## Ba2AlNbO6 (barium aluminum niobium oxide) (R-3m)
ML-r2SCAN meta-GGA results
valence-band hole effective mass: 2.3 m_0

## BeTe (110)/TaNi2 interface
ML-r2SCAN meta-GGA results
γ_int: 1.3 J m-2